Estimated by a model fitted to DFT

ML-r2SCAN+rVV10 predicts that a film of GeTe (11-20) (R3m) on InNbO4 (110) (P2/c) has a work of separation of 0.74 J/m².

ML-r2SCAN+rVV10 gives a film of Pt3Ge (101) (I4/mcm) on LaZn5 (11-21) (P6/mmm) a work of separation of 3.42 J/m².